Ba$_{3}$Zr$_{2}$TiO$_{9}$ (barium zirconium titanium oxide) (space group Cm, monoclinic) | ML-r2SCAN | low-frequency dielectric constant 68
LiIn$_{2}$MoF$_{6}$ (lithium indium molybdenum fluoride) (space group Fm$\bar{3}$m, cubic) | ML-r2SCAN+U and HSE06 | low-frequency dielectric constant 45.1
Cr1 In1 Mg2 N5 Sr1 (space group Cm, monoclinic) | ML-r2SCAN | low-frequency dielectric constant 15.8
Sb3 Sc1 Te6 (space group P2$_{1}$/m, monoclinic) | ML-r2SCAN | low-frequency dielectric constant 46.5
CsRa$_{3}$TaO$_{6}$ (cesium radium tantalum oxide) (space group R$\bar{3}$c, rhombohedral) | ML-r2SCAN | low-frequency dielectric constant 21.0
ZnHgSi2P4 (space group I-4) | ML-r2SCANh | low-frequency dielectric constant 12.5
Ba$_{2}$ThPuO$_{6}$ (barium thorium plutonium oxide) (space group I4/m, tetragonal) | ML-r2SCANh | low-frequency dielectric constant 26.3
Ga3Te2AsSe4 (space group Amm2) | ML-r2SCAN and r2SCAN+rVV10 | low-frequency dielectric constant 16.0
MnMoTeO6 (space group Pc) | ML-r2SCAN+U and HSE06 | low-frequency dielectric constant 21.8
O1 S1 W1 (space group P4/nmm, tetragonal) | ML-r2SCAN | low-frequency dielectric constant 13.8
CaAg$_{2}$O$_{4}$ (calcium silver oxide) (space group Pbcm, orthorhombic) | ML-r2SCAN+U and HSE06 | low-frequency dielectric constant 10.9
Ge1 O5 Sr3 (space group P2$_{1}$, monoclinic) | ML-r2SCANh | low-frequency dielectric constant 12.8